A fitted model's guesses for possibly hypothetical materials

| compound | space group | system | theory | remark | result |
|---|---|---|---|---|---|
| cubic GaMoF6 | Fm-3m | - | ML-hybrid DFT (HSE06) | - | predicted bandgap 3.9 eV |
| 2L-SiAs2 | - | - | ML-r²SCAN+rVV10 | this method failed a lab check | separation energy per unit area 0.29 J m⁻² |
| hexagonal SrAl2O4 | P63/mcm | - | ML-r²SCAN+rVV10 | without LO-TO splitting | ω_max(Γ) 910 cm^-1 |
| orthorhombic CuGaTeSe | I212121 | magnesium-on-gallium substitution | an ML model of the study of a defect (r²SCAN+rVV10, against HSE06's band edges) | further charges may be stable | defect formation energy at mid-gap under the most favorable growth conditions 0.3 eV |